Estimated by a model fitted to DFT

[ML-HSE06] cubic Sc2O3 in Ia-3, F on O's site next to N on O's site: pairing energy (energy released on pairing) for neutral pair from neutral constituents = 3.47 eV
[estimated HSE06] argutite (GeO2), F_O–In_Ge: pairing energy (energy released on pairing) for (F_O–In_Ge)^1+ from F_O^1+ + In_Ge^0 = 0.44 eV
[surrogate HSE06] beta-Ga2O3 in No. 12, Ge_Ga–Ga_i: pairing energy (energy released on pairing) for (Ge_Ga–Ga_i)^0 from Ge_Ga^1+ + Ga_i^1+ + 2 e⁻ = 0.22 eV
[surrogate HSE06] HfZrO4 in Pc, Sr on Hf's site next to interstitial Mn, an ordered alloy: pairing energy (energy released on pairing) for (Sr_Hf–Mn_i)^3+ from Sr_Hf^1- + Mn_i^4+ = 1.98 eV
[estimated HSE06] rocksalt MgO, Nb_Mg–Ti_Mg: pairing energy (energy released on pairing) for neutral pair from neutral constituents = 0.46 eV
[ML-HSE06] wurtzite BeO in No. 186, P_Be–Y_Be: pairing energy (energy released on pairing) for (P_Be–Y_Be)^4- from P_Be^3- + Y_Be^1- = 1.28 eV
[surrogate HSE06] wurtzite AlN, C_N–Mn_Al: pairing energy (energy released on pairing) for (C_N–Mn_Al)^1+ from C_N^0 + Mn_Al^1+ = 1.68 eV
[ML-HSE06] diamond cubic Si in Fd-3m, Te on Si's site next to interstitial Fe: pairing energy (energy released on pairing) for p-type limit, EF = Ev = -0.6 eV
[surrogate HSE06] diamond-cubic Ge in No. 227, Pd_Ge–Zn_Ge: pairing energy (energy released on pairing) for (Pd_Ge–Zn_Ge)^0 from Pd_Ge^1+ + Zn_Ge^2- + h⁺ = 1.07 eV
[ML-estimated HSE06] monoclinic HfO2 in No. 14, Ag_Hf–Mn_Hf: pairing energy (energy released on pairing) for neutral pair from neutral constituents = 0.92 eV
[estimated HSE06] monoclinic ZrO2 in No. 14, As_O–H_i: pairing energy (energy released on pairing) for neutral pair from neutral constituents = 3.45 eV
[ML-estimated HSE06] rutile TiO2 in P42/mnm, B on Ti's site next to Na on Ti's site: pairing energy (energy released on pairing) for (B_Ti–Na_Ti)^2- from B_Ti^1- + Na_Ti^1- = 0.86 eV
[surrogate HSE06] wurtzite GaN, Fe_Ga–Hf_Ga: pairing energy (energy released on pairing) for neutral pair from neutral constituents = 1.14 eV
[ML-estimated HSE06] hexagonal BN, Ba_B–Va_N: pairing energy (energy released on pairing) for (Ba_B–Va_N)^1+ from Ba_B^0 + Va_N^1+ = 4.55 eV
[estimated HSE06] 4H-SiC in No. 186, B_C–Na_i: pairing energy (energy released on pairing) for n-type limit, EF = Ec = 0.85 eV
[estimated HSE06] wurtzite ZnO in No. 186, Hf_Zn–P_O: pairing energy (energy released on pairing) for (Hf_Zn–P_O)^3+ from Hf_Zn^2+ + P_O^1+ = -0.7 eV
[surrogate HSE06] zinc-blende GaAs in F-43m, Cl on As's site next to interstitial Li: pairing energy (energy released on pairing) for (Cl_As–Li_i)^3+ from Cl_As^2+ + Li_i^1+ = -0.62 eV
[ML-predicted HSE06] theta-Al2O3 in No. 12, Se_O–Si_Al: pairing energy (energy released on pairing) for EF = Ev + Eg/2 = 0.27 eV
[surrogate HSE06] IGZO in P2/m, complex of a K dopant on a Zn site and interstitial In, an ordered alloy: pairing energy (energy released on pairing) for p-type limit, EF = Ev = 0.57 eV
[surrogate HSE06] CuAu-type In0.5Ga0.5As, W_Ga–H_i, alloy in an ordered configuration: pairing energy (energy released on pairing) for neutral pair from neutral constituents = 0.16 eV
[ML-predicted HSE06] β-Si3N4, P_N–Zr_Si: pairing energy (energy released on pairing) for (P_N–Zr_Si)^3+ from P_N^2+ + Zr_Si^0 + h⁺ = 1.64 eV
[surrogate HSE06] α-quartz SiO2, Na_Si–Sn_Si: pairing energy (energy released on pairing) for (Na_Si–Sn_Si)^1- from Na_Si^1- + Sn_Si^0 = 1.01 eV
[ML-estimated HSE06] cassiterite (SnO2), Cl_O–N_i: pairing energy (energy released on pairing) for neutral pair from neutral constituents = 1.04 eV
[ML-HSE06] bixbyite In2O3 in No. 206, Br_O–Nb_In: pairing energy (energy released on pairing) for (Br_O–Nb_In)^5+ from Br_O^3+ + Nb_In^2+ = -1.45 eV
[ML-estimated HSE06] bixbyite Y2O3, fluorine incorporated on the oxygen sublattice neighboring an interstitial vanadium atom: pairing energy (energy released on pairing) for (F_O–vanadium_i)^2- from F_O^1- + vanadium_i^1- = 0.64 eV
[ML-HSE06] 2H-WSe2 in No. 194, Cu_i–H_i: pairing energy (energy released on pairing) for n-type limit, EF = Ec = 0.6 eV
[ML-HSE06] zincblende Si0.5Ge0.5, Au_Si–In_Si, alloy in an ordered configuration: pairing energy (energy released on pairing) for (Au_Si–In_Si)^1- from Au_Si^0 + In_Si^1- = 0.11 eV
[ML-HSE06] zinc-blende ZnS in F-43m, Nb on Zn's site next to interstitial H: pairing energy (energy released on pairing) for (Nb_Zn–H_i)^2+ from Nb_Zn^1+ + H_i^1+ = -0.29 eV
[ML-estimated HSE06] zincblende CdTe, Cd_i–O_i: pairing energy (energy released on pairing) for (Cd_i–O_i)^0 from Cd_i^0 + O_i^0 = 0.25 eV
[ML-estimated HSE06] tetragonal SrTiO3, Be_Sr–C_O: pairing energy (energy released on pairing) for (Be_Sr–C_O)^2- from Be_Sr^0 + C_O^2- = 0.71 eV
[ML-estimated HSE06] zinc-blende GaSb in F-43m, vacancy of Sb next to interstitial Cu: pairing energy (energy released on pairing) for (Va_Sb–Cu_i)^0 from Va_Sb^1- + Cu_i^1+ = 1.06 eV